K2SnSi6O15 [P-1, no. 2] / ML-r2SCAN / E_f -2.8 eV per atom
LiGaTiSiO6 [Cm] / ML-PBEsol / ε_inf 4.3
Cd2SeTe(110) covered by VSn2 / ML-r2SCAN / interfacial energy γ 0.6 J/m²
C4P2F12 [P21/c] / ML-r2SCAN and r2SCAN+rVV10 / static dielectric constant ε0 3.6
hollandite-type BaRu6O12, neutral Ru vacancy, Ru-rich / ML-r2SCAN / E_f 2.0 eV
Sc6TaO12(02-21) surface [R-3, no. 148] / ML-r2SCAN+U+rVV10 / surface energy per unit area 1.2 J/m²
non-crystalline 83.5In2O3·16.5SrO / ML-r2SCAN+rVV10 (remark: a learned potential made the glass) / elastic modulus 101 GPa
MgCdS2 [P-4m2, no. 115] / ML-r2SCAN+rVV10 / CBM effective mass 0.24 m_0